Estimated by a model fitted to DFT

Formula; Case; Functional; Remark; Charge-state transition level (0/+) referenced to the VBM [eV]
elemental silicon; substitutional O next to N in an interstitial position; ML-predicted HSE06; shallow levels aren't counted; 0.67